compound, space group, theory, birefringence
Al6Zn3Ga3Bi5Te15S9, No. 1, ML-r²SCAN and r²SCAN+rVV10, 0.30
CaAl2Te4, No. 66, ML-r²SCAN and r²SCAN+rVV10, 0.33
BaCu2TeS4, No. 23, "ML-r²SCAN, of the electrons alone, at long wavelengths", 0.31
BGaSb2Te8, No. 16, ML-HSE06, 0.78
Ca6Zr3Sn2GeN12, No. 10, ML-r2SCAN, 0.27
Gd7YO12, No. 24, ML-r²SCAN and HSE06, 0.00
Ba3CeCrS6, No. 167, ML-r²SCAN and r²SCAN+rVV10, 0.20
Ba2GeSe2S2, No. 12, ML-HSE06, 0.09
Ga2Al4F9, No. 15, ML-r²SCAN+U and HSE06, 0.48
Ca5ZnTe6, No. 12, ML-HSE06, 0.00
AcCdAsSe, I-4m2, ML-r2SCAN, 0.12
BaSrMnO3, No. 12, ML-HSE06, 0.04